Machine-learning estimates for known or invented materials

- Ag1 Li5 Sb2 in P-4m2: ML-r2SCAN mean electron effective mass 0.35 electron masses
- Zr2ZnBr3Cl5 in P-1: ML-r²SCAN+rVV10 mean electron effective mass 4.7 electron masses
- N4 Sr1 Ta2 in Cc: ML-r2SCAN mean electron effective mass 1.80 electron masses
- B1 Ga1 Li2 O4 in I-4: ML-r2SCAN mean electron effective mass 0.53 electron masses
- Al2O2(O2) in P-1, carriers: electrons: ML-HSE06 with spin-orbit coupling where it matters, over all directions mean electron effective mass 1.54 electron masses
- Br6 Cs1 Hg1 Tl1 in P312: ML-r²SCAN+rVV10 mean electron effective mass 0.85 electron masses
- Be1 N4 Si1 Sn1 Zn1 in Pmc2_1: ML-HSE06 with spin-orbit coupling where it matters mean electron effective mass 0.31 electron masses
- Zn2AlSb(OH)12 in P-3: ML-r²SCAN+rVV10 mean electron effective mass 0.48 electron masses
- B2 Mn1 O6 Pb1 in R-3: ML-r2SCAN mean electron effective mass 1.85 electron masses
- Ba1 F6 Sn2 in P1: ML-r²SCAN+U+rVV10 mean electron effective mass 1.13 electron masses
- C24H18N4 in P-1: ML-r²SCAN+rVV10 mean electron effective mass 4.2 electron masses
- BiS2 in C2/m: ML-r2SCAN mean electron effective mass 0.37 electron masses
- CuCe(SO4)2 in P-1: ML-r²SCAN+U mean electron effective mass 43 electron masses
- F4 Ge1 in P-1: ML-r²SCAN+rVV10 mean electron effective mass 0.72 electron masses
- Fe3 O7 Ta1 in C2/m: ML-r²SCAN+U mean electron effective mass 8.9 electron masses
- H5C4SNO in P2_1/c: ML-r²SCAN+rVV10 mean electron effective mass 3.8 electron masses